Estimated by a model fitted to DFT

{"compound": "alpha-Al2O3", "system": "As_O-Te_O pair", "method": "estimated HSE06", "remark": "shallow levels aren't counted", "transition level for +3/+2 relative to the VBM [eV]": 1.74}
{"compound": "Si₂N₂O (disilicon dinitride oxide)", "space_group": "Cmc2₁, no. 36", "system": "vanadium diffusing interstitially, orthorhombic, +1 charge state", "method": "ML-hybrid DFT (HSE06)", "migration barrier [eV]": 0.53}
{"compound": "4H-SiC", "space_group": "P63mc", "system": "complex of Co in place of one Si atom and Pt in place of one Si atom", "method": "ML-HSE06", "remark": "shallow levels aren't counted", "thermodynamic 0/-1 level above the valence band [eV]": 1.24}
{"compound": "rutile TiO2", "system": "diffusing Ni interstitials, q = 0", "method": "ML-estimated r2SCAN", "diffusion barrier [eV]": 0.57}
{"compound": "zinc-blende CdTe", "system": "vacancy-mediated Ba_Cd (V_Cd partner) in the -2 charge state", "method": "surrogate r2SCAN", "rate-limiting migration barrier [eV]": 1.58}
{"compound": "Ga2O3", "space_group": "C2/m", "system": "manganese migration by the interstitial mechanism, β-phase, charge +4", "method": "estimated r2SCAN", "rate-limiting migration barrier [eV]": 1.24}
{"compound": "cubic BN", "system": "one F atom in an interstitial position immediately neighbouring an interstitial Ni atom", "method": "ML-estimated HSE06", "remark": "shallow levels aren't counted", "ε(+1/0) − E_V [eV]": 1.67}
{"compound": "2H-WSe2", "space_group": "P63/mmc", "system": "nearest-neighbor pair of the tungsten vacancy and sulfur at a selenium site", "method": "ML-predicted HSE06", "binding energy, neutral complex from neutral partners [eV]": 0.35}
{"compound": "Nb", "space_group": "Im-3m", "system": "vacancy-mediated N diffusion, bcc, on Nb's site, paired with a vacancy of Nb", "method": "estimated r2SCAN", "migration barrier [eV]": 1.41}
{"compound": "monoclinic HfO2", "system": "first-neighbour pair formed by Na on the Hf sublattice and the Na-on-Hf substitution", "method": "ML-HSE06", "binding energy in the neutral charge state [eV]": 1.2}
{"compound": "zinc-blende InP", "system": "magnesium substituting for indium beside arsenic in place of one indium atom", "method": "ML-HSE06", "binding energy (positive if they attract) (Fermi level at the valence band's top) [eV]": 0.6}
{"compound": "cuprite Cu2O", "system": "nearest-neighbour configuration of one Al atom in place of a host Cu atom and substitutional Zr on the Cu site", "method": "surrogate HSE06", "binding energy (positive if they attract) (Al_Cu(0) + Zr_Cu(+1) → Al_Cu–Zr_Cu(+1)) [eV]": 0.28}